Calculated results with some random noise added

wurtzite GaN (P63mc), interstitial F next to interstitial H; approximate DFT-HSE06 (remark: F_i–H_i can rearrange into a lower defect; F_i can rearrange into a lower defect); binding energy (positive if they attract) (F_i(0) + H_i(+1) → F_i–H_i(+1)) 0.83 eV